| formula | space group | theory | workfunction [eV] |
|---|---|---|---|
| rhombohedral intermetallic Zr5Sn2 (11-20) surface | R-3m, rhombohedral | ML-r²SCAN | 3.98 |